Machine-learned estimates follow: all values approximate what the named method would give, and none is a calculation or measurement. Some random noise has been added.

[ML-estimated r2SCAN] The dopant segregation energy for one F atom in an interstitial position at an interface site in the Al (fcc)/Si(110) stack (remark: an idealized interface) is -2.2 eV.
Next is a single C atom replacing Si at the plane of contact between RhGe and SiGe(110) (remark: an idealized interface), where ML-estimated r2SCAN puts the segregation energy per dopant atom at about -0.9 eV.
The table lists the ML-estimated r2SCAN energy of segregation (dopant at the optimal interface site minus dopant in the semiconductor) for the Co interstitial at the interface between PtSn (relaxed from COD 1539840) and Si(110) (remark: an idealized interface) as -2.2 eV.
Q: What is the ML-estimated r2SCAN dopant segregation energy (positive if the dopant prefers the semiconductor interior to every interface site) for C at a site normally held by Ge at the buried interface of Be (hcp)-covered Ge(111) (remark: an idealized interface)? A: -0.6 eV.
The ML-estimated r2SCAN prediction for the dopant segregation energy (best interface site relative to the semiconductor interior, negative if the interface is preferred) of the Mg_Si substitutional defect at the buried interface of Nb6C5-covered Si(111) (remark: an idealized interface) is -3.8 eV.
The bulk-to-interface segregation energy obtained with ML-estimated r2SCAN for an interstitial Ru atom at the interface of amorphous Zn0.7Zr0.3O1.3 on Si(001) (remark: an idealized interface; a learned potential made the glass) is -1.03 eV.
The ML-estimated r2SCAN data give the segregation energy (final minus initial energy as the dopant leaves the semiconductor interior for the best interface site) for a substitutional Mg atom at the junction of RhSi (FeSi type) and Si(110) (remark: an idealized interface) as -2.6 eV.
